Estimated by a model fitted to DFT

## cubic CsCl(100) deposited on trigonal Te(10-10)
surrogate r2SCAN+rVV10 results
work of separation: 0.2 J/m²

## hexagonal Hf(10-10) deposited on bcc W(100)
surrogate r2SCAN+rVV10 results
work of separation: 5.8 J/m²

## CrB-type NiB(010) deposited on B2 TiRe(110)
surrogate r2SCAN+rVV10 results
work of separation: 5.3 J/m²

## cubic LaH2(111) deposited on orthorhombic KCuO2(010)
surrogate r2SCAN+rVV10 results
remark: this method failed a lab check: work of separation
work of separation: 2.1 J/m²

## bcc W(110) deposited on B2 VTc(110)
surrogate r2SCAN+rVV10 results
work of separation: 5.9 J/m²

## trigonal Ti2O(0001) deposited on α-CdP2(100)
surrogate r2SCAN+rVV10 results
remark: this method failed a lab check: work of separation
work of separation: 2.2 J/m²

## trigonal Sc2C(0001) deposited on cubic ZrC(100)
surrogate r2SCAN+rVV10 results
work of separation: 2.6 J/m²

## Al(111)/Ta2C(01−11) stack
surrogate r2SCAN+rVV10 results
remark: this method has passed no lab check, and failed one on pairs that react
work of separation: 3 J/m²

## tetragonal NbP(101) deposited on fcc Pt(111)
surrogate r2SCAN+rVV10 results
work of separation: 4.2 J/m²

## cubic Ir(100) deposited on orthorhombic LaFeO3(100)
surrogate r2SCAN+rVV10 results
remark: this method failed a lab check: work of separation
work of separation: 2 J/m²

## cubic V3Si(111) deposited on monoclinic ZnWO4(110)
surrogate r2SCAN+rVV10 results
remark: this method failed a lab check: work of separation
work of separation: 3.4 J/m²

## B2 TiRe(111) deposited on α2-Ti3Al(0001)
surrogate r2SCAN+rVV10 results
work of separation: 5.1 J/m²